- Al$_2$O$_3$–PbO glass (51.5 mol% Al$_2$O$_3$, 48.5 mol% PbO): ML-r²SCAN+rVV10 (remark: a learned potential made the glass) gravimetric density 5.23 g/cm³
- Si$_{0.68}$Zr$_{0.32}$O$_{0.43}$N$_{1.05}$ glass: ML-r²SCAN+rVV10 (remark: a learned potential made the glass) gravimetric density 3.86 g/cm³
- TiO$_2$–Nb$_2$O$_5$–SiO$_2$ glass (87.7 mol% TiO$_2$, 7 mol% Nb$_2$O$_5$, 5.3 mol% SiO$_2$): ML-r²SCAN+rVV10 (remark: a learned potential made the glass) gravimetric density 3.95 g/cm³
- amorphous Nb52Cu48 oxynitride with 9% N: ML-r²SCAN+rVV10 (remark: a learned potential made the glass) gravimetric density 5.03 g/cm³
- Nb$_4$Ge$_7$As$_3$Se$_{86}$ glass (at.%): ML-r²SCAN+rVV10 (remark: a learned potential made the glass) gravimetric density 4.25 g/cm³
- amorphous Al62Si30Y8 oxide: ML-r²SCAN+rVV10 (remark: a learned potential made the glass) gravimetric density 3.07 g/cm³
- SiO$_2$–Al$_2$O$_3$–B$_2$O$_3$ glass (54 mol% SiO$_2$, 24.1 mol% Al$_2$O$_3$, 21.9 mol% B$_2$O$_3$): ML-r²SCAN+rVV10 (remark: a learned potential made the glass) gravimetric density 2.29 g/cm³
- La$_2$O$_3$–Al$_2$O$_3$ glass (70 mol% La$_2$O$_3$, 30 mol% Al$_2$O$_3$): ML-r²SCAN+rVV10 (remark: a learned potential made the glass) gravimetric density 5.54 g/cm³
- amorphous As9Se63Te28: ML-r²SCAN+rVV10 (remark: a learned potential made the glass) gravimetric density 4.79 g/cm³
- amorphous Al78Lu15La7 oxide: ML-r²SCAN+rVV10 (remark: a learned potential made the glass) gravimetric density 4.50 g/cm³
- SiO$_2$–Ta$_2$O$_5$ glass (81.7 mol% SiO$_2$, 18.3 mol% Ta$_2$O$_5$): ML-r²SCAN+rVV10 (remark: a learned potential made the glass) gravimetric density 3.91 g/cm³
- Sc$_2$O$_3$–Al$_2$O$_3$–MgO glass (68.9 mol% Sc$_2$O$_3$, 19.8 mol% Al$_2$O$_3$, 11.3 mol% MgO): ML-r²SCAN+rVV10 (remark: a learned potential made the glass) gravimetric density 3.68 g/cm³
- amorphous Ge35Sb12Te53: ML-r²SCAN+rVV10 (remark: a learned potential made the glass) gravimetric density 5.63 g/cm³
- Hf$_{0.57}$Sc$_{0.35}$Zr$_{0.08}$O$_{0.73}$N$_{0.73}$ glass: ML-r²SCAN+rVV10 (remark: a learned potential made the glass) gravimetric density 7.69 g/cm³
- amorphous As8S62Se30: ML-r²SCAN+rVV10 (remark: a learned potential made the glass) gravimetric density 2.87 g/cm³
- SiO$_2$–Y$_2$O$_3$–GeO$_2$ glass (58.1 mol% SiO$_2$, 16.3 mol% Y$_2$O$_3$, 25.6 mol% GeO$_2$): ML-r²SCAN+rVV10 (remark: a learned potential made the glass) gravimetric density 3.56 g/cm³
- SiO$_2$–Al$_2$O$_3$–ZnO glass (84.3 mol% SiO$_2$, 12.4 mol% Al$_2$O$_3$, 3.4 mol% ZnO): ML-r²SCAN+rVV10 (remark: a learned potential made the glass) gravimetric density 2.37 g/cm³
- Ti$_{20}$In$_{13}$Te$_5$S$_{62}$ glass (at.%): ML-r²SCAN+rVV10 (remark: a learned potential made the glass) gravimetric density 3.76 g/cm³
- Ta$_2$O$_5$–TiO$_2$–BaO glass (75.4 mol% Ta$_2$O$_5$, 14 mol% TiO$_2$, 10.5 mol% BaO): ML-r²SCAN+rVV10 (remark: a learned potential made the glass) gravimetric density 7.21 g/cm³
- Si$_{0.77}$Sr$_{0.23}$O$_{0.67}$N$_{0.73}$ glass: ML-r²SCAN+rVV10 (remark: a learned potential made the glass) gravimetric density 3.23 g/cm³
- SnO$_2$–SiO$_2$–B$_2$O$_3$–In$_2$O$_3$ glass (58 mol% SnO$_2$, 28.4 mol% SiO$_2$, 10.2 mol% B$_2$O$_3$, 3.4 mol% In$_2$O$_3$): ML-r²SCAN+rVV10 (remark: a learned potential made the glass) gravimetric density 4.77 g/cm³
- Ge$_3$Te$_{42}$S$_{55}$ glass (at.%): ML-r²SCAN+rVV10 (remark: a learned potential made the glass) gravimetric density 4.02 g/cm³
- Mg$_{21}$Ga$_{20}$Te$_{22}$Se$_{37}$ glass (at.%): ML-r²SCAN+rVV10 (remark: a learned potential made the glass) gravimetric density 4.63 g/cm³
- La$_{0.41}$Si$_{0.36}$Hf$_{0.23}$O$_{0.68}$N$_{0.74}$ glass: ML-r²SCAN+rVV10 (remark: a learned potential made the glass) gravimetric density 6.14 g/cm³
- Si$_{77}$B$_{23}$ glass: ML-r2SCAN meta-GGA (remark: a learned potential made the glass) gravimetric density 3.90 g/cm³
- amorphous Zr54Al27Ti13B6: ML-r2SCAN meta-GGA (remark: a learned potential made the glass) gravimetric density 5.35 g/cm³
- non-crystalline Fe$_{84}$Ga$_{12}$Ta$_2$B$_2$ (at.%): ML-r2SCAN meta-GGA (remark: a learned potential made the glass) gravimetric density 7.94 g/cm³
- amorphous silicon hafnium lanthanum aluminum oxynitride (Si$_{0.41}$Hf$_{0.36}$La$_{0.17}$Al$_{0.06}$O$_{0.298}$N$_{1.058}$): ML-r²SCAN+rVV10 (remark: a learned potential made the glass) gravimetric density 6.41 g/cm³
- amorphous As25Te53Se22: ML-r²SCAN+rVV10 (remark: a learned potential made the glass) gravimetric density 5.23 g/cm³
- Ta$_{59}$As$_5$Se$_7$S$_{29}$ glass (at.%): ML-r²SCAN+rVV10 (remark: a learned potential made the glass) gravimetric density 11.90 g/cm³
- W$_{77}$N$_{23}$ glass (at.%): ML-r2SCAN meta-GGA (remark: a learned potential made the glass) gravimetric density 16.55 g/cm³
- amorphous Si66Sr34 oxynitride with 14% N: ML-r²SCAN+rVV10 (remark: a learned potential made the glass) gravimetric density 3.29 g/cm³